Estimated by a model fitted to DFT

| crystal | theory | ideal work of separation [J m⁻²] |
|---|---|---|
| TiC (100) [Fm-3m] on a TiSi (001) [Pnma] substrate | ML-r2SCAN+rVV10 | 2.34 |
| P6/mmm YGa2(11-20) on Cmcm HfGe2(021) | ML-r2SCAN+rVV10 | 2.13 |